Estimated by a model fitted to DFT

We ran surrogate HSE06 on a single Ta atom replacing Hf in the first coordination shell of the S_O substitutional defect in HfO2 (Pca21) and found that its binding energy of the complex formed via S_O(+6) + Ta_Hf(+1) → S_O–Ta_Hf(+7) is -0.74 eV.